Estimates, from a fitted model

For each compound: ML-estimated lattice thermal conductivity [W/(m K)]; ML-estimated shear modulus [GPa]; ML-estimated bulk modulus [GPa]; ML-estimated thermal conductivity [W/(m K)]
Gd0.91Os4Sb10.1745Ge1.7955, 1.70 60 118 2.2
BaSb2Te, 0.85 17.8 31.7 1.4
As4Ge2Sn, 3.00 26.6 43.3 2.4
BaLi2S4Si, 2.01 23.3 44.6 1.9
lanthanum erbium hafnium germanide La0.712Er0.178Hf4Ge12.02, 3.03 70 112 10
MoOS5Ta2 (space group #8), 5.0 36.6 66 3.1
Yb0.94Fe3.6Mn0.4Sb12.07, 1.18 51 87 1.4
strontium silver bismuth sulfide SrAgBiS3, 0.83 23.7 46.5 0.54